Estimates, from a fitted model

# ML-estimated maximum zone-centre phonon frequency [cm⁻¹]; ML-estimated Debye temperature [K]; ML-estimated enthalpy of formation [eV/atom]; ML-estimated bulk modulus [gigapascals]; ML-estimated thermal conductivity [W/mK]
Ag4BaAs2 | 170 192 -0.36 57 5.4
BaCo4P2 | 390 343 -0.63 110 4.17
K2TeCl4 | 280 172 -1.51 13.3 0.66
BaCa3F8 | 370 418 -4.24 72 3.54
AlVO4 | 1000 645 -2.80 120 4.45
MgSe2 | 290 300 -0.99 58 2.87
Sr3V2ZnO9 | 860 398 -2.85 117 2.12
SrPPt1.3Pd1.7 | 350 199 -0.87 113 14.4
WZnLa2O6 | 700 360 -2.91 149 2.53
Ge0.8Sn0.2 | 280 309 0.02 70 7.9
FeRbCs2C6N6 | 2100 210 -0.21 24.6 1.36
CaTiFeSbO6 | 750 534 -2.50 160 2.53
TiAg2Te3 | 240 152 -0.43 36.4 0.50
Ba3FeCo1.88Ni0.12O8.5 | 670 358 -2.18 107 2.05
DyMgO2.1S0.9 | 630 423 -3.05 110 4.73
CuKBr3 | 230 140 -1.12 15.2 0.72
KLa(TeO4)2 | 790 330 -1.94 77 2.30
IrCu2CaO6 | 680 377 -1.32 119 3.66
CoVTeO6 | 920 401 -1.64 82 2.84
Dy0.88Nd0.12Li3O3 | 680 559 -2.76 99 2.71
CuCsSi2 | 600 184 0.06 20.3 2.81
MoHgBa2O6 (No. 225) | 810 287 -2.32 117 1.60
Ag0.7Na0.3Br | 140 146 -0.88 26.5 0.365